Output of a DFT surrogate for possibly hypothetical materials:

When SrZn$_{2}$As$_{2}$(0001) [P$\bar{3}$m1] on top of AlP(110) [F$\bar{4}$3m] is calculated with ML-r²SCAN+rVV10 (remark: this method failed a lab check), the ideal work of separation (W$_{sep}$) is 0.96 J m⁻².

When Pt(111) on BaO-ended BaTiO3(001) (cubic perovskite structure) is calculated with ML-r²SCAN+rVV10 with HSE06 band edges, the electron barrier height is 2.60 eV.

When Se-S-As glass (12 at.% S and 4 at.% As, balance Se) is calculated with ML-r2SCAN (remark: a learned potential made the glass), the low-frequency dielectric constant is 7.8.

When a KTaO$_{3}$/CaZr$_{x}$Ti$_{1-x}$O$_{3}$ (x = 0.5) heterostructure, coherently strained to (001)-oriented K$_{0.5}$Ag$_{0.5}$TaO$_{3}$ is calculated with an ML model of a dielectric-dependent hybrid + spin-orbit coupling (remark: this method failed a lab check), the valence-band offset (KTaO$_{3}$ minus CaZr$_{0.5}$Ti$_{0.5}$O$_{3}$) is 0.08 eV.

We ran ML-r2SCAN on Y5RhPd4 (P4/mmm) and found that its plasma frequency ω$_{p}$ is 5.49 eV.

We ran ML-r2SCAN on Au$_{6}$ZnGa$_{2}$ (P$\bar{6}$m2, no. 187) and found that its plasma frequency ω$_{p}$ is 6.64 eV.

When SiGe(110) covered by ScB$_{12}$ is calculated with ML-r²SCAN with HSE06 band edges (remark: this method failed a lab check), the electron barrier height is 0.61 eV.

We ran ML-r²SCAN with HSE06 band edges on In$_{2}$AsP(001) covered by ZrGe (remark: this method failed a lab check) and found that its electron barrier height is -0.07 eV.